Estimates for ideal, clean interfaces

Fm-3m K2O(111) on P-3m1 La2O3(0001)
functional: ML-predicted r2SCAN+rVV10
work of separation W_sep: 0.31 J/m2

Fd-3m HfW2(111) on Cmc21 Si2N2O(100)
functional: ML-predicted r2SCAN+rVV10
remark: this method failed a lab check: work of separation
work of separation W_sep: 3.98 J/m2

R-3m YOF(01-12) on R-3m Sb2Te3(0001)
functional: ML-predicted r2SCAN+rVV10
work of separation W_sep: 0.29 J/m2

IrO2(100)/PtIn2(111) junction
functional: ML-predicted r2SCAN+rVV10
work of separation W_sep: 1.69 J/m2

Hf5Si3(10-11)/InGaP2(112) [zincblende (110)] junction
functional: ML-predicted r2SCAN+rVV10
remark: this method failed a lab check: work of separation
work of separation W_sep: 2.36 J/m2

P-3m1 BaMg2P2(10-11) on R-3m BaNiF6(11-20)
functional: ML-predicted r2SCAN+rVV10
work of separation W_sep: 2.18 J/m2

Pd(111) on top of TiSi-terminated Ti5Si3(0001)
functional: ML-predicted r2SCAN+rVV10
remark: this method has passed no lab check, and failed one on pairs that react
work of separation W_sep: 4.61 J/m2

YbPd(110)/SrPd5(0001) junction
functional: ML-predicted r2SCAN+rVV10
work of separation W_sep: 3.36 J/m2

NbSe2(0001)/TiRe(110) junction
functional: ML-predicted r2SCAN+rVV10
work of separation W_sep: 2.73 J/m2

SrBiO3(10-1)/AlInAs2(112) [zincblende (110)] junction
functional: ML-predicted r2SCAN+rVV10
work of separation W_sep: 2 J/m2

Ti3Se4(11-20)/CrO2(101) junction
functional: ML-predicted r2SCAN+rVV10
work of separation W_sep: 1.23 J/m2

P-4m2 AlInAs2(100) [zincblende (110)] on R-3m BaTiF6(01-12)
functional: ML-predicted r2SCAN+rVV10
work of separation W_sep: 0.62 J/m2

Ti(0001)/Sr(10-11) junction
functional: ML-predicted r2SCAN+rVV10
work of separation W_sep: 1.81 J/m2

GaSb(100)/LuNiSb(100) junction
functional: ML-predicted r2SCAN+rVV10
work of separation W_sep: 2.21 J/m2

Fm-3m NaF(100) on Pna21 MgSiN2(010)
functional: ML-predicted r2SCAN+rVV10
work of separation W_sep: 0.6 J/m2

KLaTe2(10-11)/cubic C(111) junction
functional: ML-predicted r2SCAN+rVV10
work of separation W_sep: 1.82 J/m2

Bi(0001) on top of TaN-terminated Ta2N(10−11)
functional: ML-predicted r2SCAN+rVV10
remark: this method has passed no lab check, and failed one on pairs that react
work of separation W_sep: 1.32 J/m2

Zr(10-10)/TaGe2(10-10) junction
functional: ML-predicted r2SCAN+rVV10
work of separation W_sep: 4.6 J/m2

IrO2(100)/ScGe(001) junction
functional: ML-predicted r2SCAN+rVV10
work of separation W_sep: 4.29 J/m2

Hf2Si(001)/NbP(001) junction
functional: ML-predicted r2SCAN+rVV10
work of separation W_sep: 4.85 J/m2

LaNi2(100)/NbTe2(10-1) junction
functional: ML-predicted r2SCAN+rVV10
work of separation W_sep: 1.65 J/m2

HfGe2(010)/TbZn(110) junction
functional: ML-predicted r2SCAN+rVV10
work of separation W_sep: 2.57 J/m2

P-3m1 PtSe2(0001) on R-3m KPrS2(0001)
functional: ML-predicted r2SCAN+rVV10
remark: this method failed a lab check: work of separation
work of separation W_sep: 0.3 J/m2

Cd(10-11)/LaSeF(10-10) junction
functional: ML-predicted r2SCAN+rVV10
remark: this method failed a lab check: work of separation
work of separation W_sep: 0.45 J/m2

Ti2Se(010)/La2O2S(0001) junction
functional: ML-predicted r2SCAN+rVV10
remark: this method failed a lab check: work of separation
work of separation W_sep: 1.53 J/m2

MgB2(10-10)/Ge(111) junction
functional: ML-predicted r2SCAN+rVV10
remark: this method failed a lab check: work of separation
work of separation W_sep: 2.21 J/m2

I4/m Hf5Te4(110) on P4/nmm PrOI(001)
functional: ML-predicted r2SCAN+rVV10
remark: this method failed a lab check: work of separation
work of separation W_sep: 0.26 J/m2

Y(0001) on top of WC-terminated W2C(110)
functional: ML-predicted r2SCAN+rVV10
remark: this method has passed no lab check, and failed one on pairs that react
work of separation W_sep: 4.05 J/m2

NaI(100)/BP(100) junction
functional: ML-predicted r2SCAN+rVV10
work of separation W_sep: 0.28 J/m2

P6/mmm BaAg5(10-10) on Pnma ScAlO3(100)
functional: ML-predicted r2SCAN+rVV10
remark: this method failed a lab check: work of separation
work of separation W_sep: 1.06 J/m2

Ti(10-10)/Ba2TiO4(001) junction
functional: ML-predicted r2SCAN+rVV10
remark: this method failed a lab check: work of separation
work of separation W_sep: 1.53 J/m2

Fd-3m LaRu2(100) on P63/mmc Tb(10-10)
functional: ML-predicted r2SCAN+rVV10
work of separation W_sep: 3.62 J/m2